Estimated by a model fitted to DFT

surrogate r²SCAN+rVV10 predicts that a Ba(110)/IrO₂(101) stack (remark: this method has passed no lab check, and failed one on pairs that react) has a work of separation of 3.14 J/m².
surrogate r²SCAN+rVV10 predicts that Pmmn RuB2(110) on Im-3m Mo(111) has a work of separation of 4.16 J/m².
surrogate r²SCAN+rVV10 gives Fm-3m NbN(100) on Pm-3m FeCo(110) a work of separation of 2.83 J/m².
surrogate r²SCAN+rVV10 gives Fm-3m Al(100) on R-3m Bi2GeTe4(0001) (remark: this method failed a lab check: work of separation) a work of separation of 0.47 J/m².
surrogate r²SCAN+rVV10 predicts that cubic SiGe(110) covered by rhombohedral GaGeTe(0001) has a work of separation of 0.3 J/m².
surrogate r²SCAN+rVV10 gives trigonal La₂O₂S(011̄1) covered by cubic ScPd₃(100) (remark: this method failed a lab check: work of separation) a work of separation of 1.57 J/m².
surrogate r²SCAN+rVV10 predicts that orthorhombic As₂O₅(110) covered by cubic GaN(110) has a work of separation of 1.2 J/m².
surrogate r²SCAN+rVV10 predicts that orthorhombic SrRuO₃(100) covered by tetragonal NbGa₃(001) has a work of separation of 2.49 J/m².